Machine-learning estimates, not calculations

Formula; Symmetry; System; Theory; Remark; Result
InGaZnO4; P2/m; Te on O's site next to a vacancy of Zn, an ordered alloy; ML-HSE06 hybrid DFT; -; E_bind ((Te_O–V_Zn)′′ from Te_O^× + V_Zn′′, energy cost of separating the pair) 1.36 eV
diamond-cubic germanium; -; vacancy-assisted diffusion of substitutional gallium on germanium sites, q = -1; ML-estimated r2SCAN meta-GGA; -; migration barrier 0.86 eV
HfSiO4; I41/amd; Cd on Hf's site next to Ni on Hf's site; ML-predicted HSE06 hybrid DFT; shallow levels aren't counted; trap level E_t − E_v (3−/4−) 2.75 eV
tetragonal strontium titanate; -; vacancy-assisted diffusion of substitutional chlorine on oxygen sites, q = +1; estimated r2SCAN meta-GGA; -; migration barrier 2.08 eV